* S dissolved in Ta at 800 K: ML-r2SCAN free energy of segregation to grain boundaries -2.30 eV
* P4mm BaTiO3(100) on Fm-3m ZrO2(111): ML-r2SCAN+rVV10 with HSE06 band edges valence offset (film less substrate) 0.45 eV
* a-SiO2-Al2O3-TiO2-B2O3 (molar ratio 56.3:14.4:24:5.4): ML-r2SCAN+rVV10 (remark: a learned potential made the glass) formation energy -3.02 eV/atom
* ErPt2Fe4(110) surface (P42/mnm): ML-r2SCAN work function 3.99 eV